SrLa2F8 in Cm | ML-r2SCAN shifted to the HSE06 gap | Abbe number 96
Ca7H4P6O24 in P-1, triclinic | ML-r2SCAN shifted to the HSE06 gap | Abbe number 79
Rh2(SeO4)3 in R-3 | ML-r2SCAN shifted to the HSE06 gap | Abbe number 16.2
RuMgAs2O7 in P2_1/c, monoclinic | ML-r2SCAN+U shifted to the HSE06 gap | Abbe number 23.2
BaMg2Hf2O7 in I4/mmm | ML-r2SCAN shifted to the HSE06 gap | Abbe number 45.4
CuCoLi2Br4 in Pmn2_1, orthorhombic | ML-r2SCAN+rVV10 shifted to the HSE06 gap | Abbe number 18.1
PaRa3NaO6 in R-3c, rhombohedral | ML-r2SCAN shifted to the HSE06 gap | Abbe number 40.2
Pb4Al6YLaO16 in P2_1/c, monoclinic | ML-r2SCAN shifted to the HSE06 gap with spin–orbit coupling | Abbe number 22.5
InCsF5 in C2/c, monoclinic | ML-r2SCAN+U shifted to the HSE06 gap | Abbe number 21.6
C4H6CaN8 in P2_1/c, monoclinic | ML-r2SCAN+rVV10 shifted to the HSE06 gap | Abbe number 33.8
BaTcTePbBrO7 in P-1, triclinic | ML-r2SCAN shifted to the HSE06 gap | Abbe number 12.7
ReTa11Y4O36 in P1, triclinic | ML-r2SCAN shifted to the HSE06 gap | Abbe number 22.1
RbGaBr4 in P21/c | ML-r2SCAN+rVV10 shifted to the HSE06 gap | Abbe number 31.8
CoAcTlO4 in P2_1/m, monoclinic | ML-r2SCAN+U shifted to the HSE06 gap | Abbe number 9.6
YRbP2S6 in P-1, triclinic | ML-r2SCAN shifted to the HSE06 gap | Abbe number 17.6
GeSb12O20 in I23, cubic | ML-r2SCAN with independent particles and HSE06's gap | Abbe number 17.6
MgLiCsH4 in P2_1, monoclinic | ML-r2SCAN shifted to the HSE06 gap | Abbe number 22.5
O13H8AuAs3S2 in C2, monoclinic | ML-r2SCAN+rVV10 shifted to the HSE06 gap | Abbe number 44.1
ZrMgF6 in Fm-3m, cubic | ML-r2SCAN shifted to the HSE06 gap | Abbe number 85
Mg2GdCa2K3Si2O11 in P6_3/mcm, hexagonal | ML-r2SCAN shifted to the HSE06 gap | Abbe number 57.4
ordered K1.5Li0.5PuO3 in C2/m, monoclinic | ML-r2SCAN shifted to the HSE06 gap | Abbe number 16.5
TcNa2Cl6 in R-3, rhombohedral | ML-r2SCAN+rVV10 shifted to the HSE06 gap | Abbe number 13.9
Rh2AlLi3Rb6F18 in P1, triclinic | ML-r2SCAN shifted to the HSE06 gap | Abbe number 70
Ca2SiO3Cl2 in I4/m | ML-r2SCAN shifted to the HSE06 gap | Abbe number 54.2
Bi4Al6Mg3O18 in P1, triclinic | ML-r2SCAN shifted to the HSE06 gap | Abbe number 26.0
Cr15Ta16O88S in R3m, rhombohedral | ML-r2SCAN+rVV10 shifted to the HSE06 gap | Abbe number 13.2
ScNdO2Te in P2_1/m, monoclinic | ML-r2SCAN shifted to the HSE06 gap | Abbe number 11.3
PbK2F4 in Pbam, orthorhombic | ML-r2SCAN shifted to the HSE06 gap | Abbe number 41.6
NpNa3O4 in I4/mmm, tetragonal | ML-r2SCAN shifted to the HSE06 gap | Abbe number 28.7
ZnLi2O2 in P2_1/c, monoclinic | ML-r2SCAN shifted to the HSE06 gap | Abbe number 31.5
Sc2Ge2O7 in Fd-3m | ML-r2SCAN shifted to the HSE06 gap | Abbe number 44.2
GaScO3 in P6_3cm, hexagonal | ML-r2SCAN with independent particles and HSE06's gap | Abbe number 42.8